Estimates, from a fitted model

Columns: ML-estimated band gap E_g [eV]; ML-estimated volume per atom [Å^3]
CdIn2Se3.31Te0.69 is 1.55 29.4
In2Ir4EuSi4 is 0.31 17.63
BaCaCO3F (P-6m2) is 5.85 15.33
HgSnSrO4 (Ama2, No. 40) is 2.93 14.62
Mg0.2Sr0.8F2 is 10.45 14.67
TiYbS2 is 0.20 18.23
PrNaP4O12 is 7.27 12.99
CeTlTe2 is 1.14 35.5
Sr3Si(BiSe4)2 is 1.15 27.9
Al0.94Ga0.06As (F-43m, No. 216) is 2.23 22.7
Mn0.05Hf0.95Tl2Se3 is 0.98 27.8
PPdO is 1.70 14.08
PbTe0.85Se0.15 is 0.24 32.6
Zn2Si is 0.90 17.36
Nb3LiSc4O12 is 1.78 11.37
InRb3P2 is 1.25 35.5